Zn₃UO₆ (space group R3) was studied in ML-r²SCAN, where its hole mass equals 2.23 m_e.
Within ML-r²SCAN, ordered K₂.₂₅Na₀.₇₅RuO₄ (space group P2/c) is found to have a hole mass of 27.2 m_e.
The (0 1 0) surface plane of La₂ScGe₂ (space group Immm) was studied in ML-RPBE, where its adsorption energy of C by RPBE equals 1.63 eV.
A neutral O vacancy in Sr₃Ni₂O₄ (space group Cmcm) (O-rich) was studied in ML-r²SCAN+U, where its formation energy equals 4.84 eV.
Within ML-r²SCAN, the (0 0 1) surface plane of SrHCl₃ (space group P2₁/c) is found to have a surface energy of 0.17 J/m².
Within ML-r²SCAN, TiOs₃PdB₇ (space group P6₃mc) is found to have a phonon-limited resistivity at 300 K of 34.8 μΩ cm.
The (11-1) surface of Ba4RhSb (space group C2/c) was studied in ML-r²SCAN, where its surface energy equals 0.37 J/m².
Within ML-r²SCAN, Se3Sn2Ge (space group P-62m) is found to have a formation energy of -0.33 eV per atom.
a β-Al₀.₂₅In₀.₂₅Ga₁.₅O₃/β-In₀.₅Al₀.₅GaO₃ heterostructure on β-Al₀.₅Ga₁.₅O₃(010) was studied in an ML model of a dielectric-dependent hybrid with spin–orbit coupling (remark: this method failed a lab check), where its hole barrier from the first layer into the second equals -0.21 eV.
amorphous Al₂O₃–Y₂O₃–SiO₂ (70.4 mol% Al₂O₃, 14.8 mol% Y₂O₃, 14.8 mol% SiO₂) was studied in ML-r²SCAN (remark: a learned potential made the glass), where its formation energy equals -3.22 eV/atom.
Fm-3m SrO(100) on I4/mmm Ba2ZrO4(001), fit 2 was studied in ML-r²SCAN+rVV10 with HSE06 band edges, where its valence offset (film less substrate) equals 0.08 eV.
a-SiO₂/a-HfO₂ (oxide layer: 50% Ba + 50% V, 10.9×10¹⁴ cations/cm²) was studied in ML-r²SCAN (remark: a learned potential made the glass; this method failed a lab check; the HfO2 is largely crystalline), where its threshold shift equals -0.775 V.
a Pt (110) [Fm3̄m]/La₂BiO₂ (103) [I4/mmm] junction was studied in ML-r²SCAN+rVV10 (remark: this method failed a lab check), where its work of separation equals 2.40 J/m².
Within ML-r²SCAN, the (001) surface of MnAl4Zn4Fe6Cu (space group I4/mmm) is found to have a surface energy of 1.36 J/m².
NaNb₃VCoO₈ (space group I4̄2d) was studied in ML-r²SCAN+U, where its formation energy equals -2.43 eV per atom.
Cd-site In in ordered Mg₀.₁₂₅Cd₀.₈₇₅Se (space group F4̄3m) was studied in ML-DD-RSH-CAM (remark: further charges may be stable), where its transition level above valence band (+1/0) equals 2.35 eV.
Within ML-r²SCAN+rVV10, amorphous Si₁₂Sb₄₀Se₄₈ (at.%) (remark: a learned potential made the glass) is found to have a formation energy of -0.18 eV/atom.
Within ML-r²SCAN and r²SCAN+rVV10, half-Heusler PrNiBi is found to have an electronic permittivity of 20.0.
Sr₉Ca₃La₂MgIr₂ (space group Immm) was studied in ML-r²SCAN, where its plasma frequency equals 1.66 eV.
TlHg3Sb2Cl3 (space group Pbcm) was studied in ML-r²SCAN+rVV10, where its electron effective mass equals 0.268 electron masses.
A dilute Si solute in Ho (space group P6/mmm) was studied in ML-r²SCAN, where its heat of solution from its element equals -1.07 eV.
Within ML-r²SCAN+rVV10, Na₂SrTh₂N₄ (space group P3c1) is found to have an electron effective mass of 0.61 electron masses.
Within ML-r²SCAN, Tm and Ta on each other's sites in TmTaSi (space group P4/nmm) (charge: 0) is found to have an energy to exchange two nearby atoms of 2.23 eV.
amorphous Ge₁₄As₃₃Se₃₁S₂₂ (at.%) was studied in ML-r²SCAN+rVV10 (remark: a learned potential made the glass), where its Young's modulus equals 16.9 GPa.